# Learned estimates of DFT results for materials that may not exist (not calculations)

We ran ML-r2SCAN+rVV10 on R-3m Bi(0001) on Fm-3m K2O(111) (remark: this method failed a lab check) and found that its work of separation is 0.31 J/m².
When Ta₃B₂ (100) (P4/mbm) on InGaO₃ (0001) (P6₃/mmc) is calculated with ML-r2SCAN+rVV10 (remark: this method failed a lab check), the work of separation is 3.36 J/m².
When R-3m Bi(01-12) on C2/m NbAs2(10-1) is calculated with ML-r2SCAN+rVV10 (remark: this method failed a lab check), the work of separation is 0.75 J/m².
When InN (101̄0) (P6₃mc) on Ga₂O₃ (0001) (R3̄c) is calculated with ML-r2SCAN+rVV10 (remark: this method failed a lab check), the work of separation is 1.59 J/m².
We ran ML-r2SCAN+rVV10 on Fd-3m PrMg2(111) on P4/nmm PbBrF(001) (remark: this method failed a lab check) and found that its work of separation is 0.95 J/m².
When Ta (110) (Im3̄m) on Rb₂Te (110) (Fm3̄m) is calculated with ML-r2SCAN+rVV10 (remark: this method failed a lab check), the work of separation is 1.00 J/m².
When ScRh₃ (100) (Pm3̄m) on AgI (111)B (F4̄3m) is calculated with ML-r2SCAN+rVV10 (remark: this method failed a lab check), the work of separation is 1.89 J/m².
When YPd₃ (110) (Pm3̄m) on SiC (100) (F4̄3m) is calculated with ML-r2SCAN+rVV10 (remark: this method failed a lab check), the work of separation is 4.10 J/m².
When ThRh₃ (111) (Pm3̄m) on Sr₂In₂O₅ (100) (Ima2) is calculated with ML-r2SCAN+rVV10 (remark: this method failed a lab check), the work of separation is 2.78 J/m².
When R-3m KDyS2(10-14) on I-42d CuBSe2(101) is calculated with ML-r2SCAN+rVV10 (remark: this method failed a lab check), the work of separation is 0.72 J/m².
When ZrO₂ (110) (Fm3̄m) on GeTe (110) (Fm3̄m), coincidence cell 2 is calculated with ML-r2SCAN+rVV10 (remark: this method failed a lab check), the work of separation is 0.80 J/m².
We ran ML-r2SCAN+rVV10 on NbRh₃ (110) (Pm3̄m) on PbSe (100) (Fm3̄m) (remark: this method failed a lab check) and found that its work of separation is 2.42 J/m².